Estimates, from a fitted model

# ML-estimated lattice constant [Å]; ML-estimated highest phonon frequency [cm⁻¹]; ML-estimated Hill shear modulus [GPa]
P4bm Sr₂ReSi₂BrO₇: 9.57, 1091, 36
Ni₅V₂Pd₅ intermetallic (F4̄3m): 5.346, 269, 74
SrGa₂S₄ (strontium thiogallate) (Fd3̄m): 8.16, 411, 24
Sn₇Pt₈ intermetallic (P2₁3): 6.050, 196, 46
zinc copper boride Zn₂CuB (Fm3̄m): 4.559, 556, 60
P3̄ Rb₃LuAs₂O₈: 5.954, 907, 26
I4̄3m Na₃AsSe₄: 7.53, 287, 7.5
P-3m1 Au0.39Pd0.61Te2: 4.109, 178, 24
NdNi₂Ga intermetallic (Fm3̄m): 5.071, 243, 34
sodium gadolinium chloride NaGdCl₄ (I4₁/a): 7.32, 248, 11
P6/mmm CdFe6Ni6: 4.201, 294, 60
I4/mmm Sr₀.₇₁Ba₁.₂₉CoO₂Cu₂S₂: 4.066, 527, 37
I4₁/amd Tb₄Ir₂S₃O₇: 5.746, 648, 59
HfAl₀.₅Zn₂.₅ intermetallic (Pm3̄m): 4.663, 275, 60
P4/mbm Al₂GeRh₅B₂: 8.79, 628, 100
P6₁ LiMnBP₂O₁₁: 8.16, 1396, 24
P42/nmc Cd3As1.7P0.3: 9.91, 268, 22
Fm-3m Pd0.4Pt0.6: 4.176, 214, 62
Fm3̄m CrPPd: 6.44, 371, 52
I4/mcm V5B2Au: 6.44, 649, 120
P63/mcm Ba6AlN5: 8.05, 669, 20
Fd-3m Lu2MnSe4: 10.94, 220, 22
Pm-3m CrCo: 3.021, 239, 100
CaNiSn intermetallic (P6̄2m): 7.01, 219, 32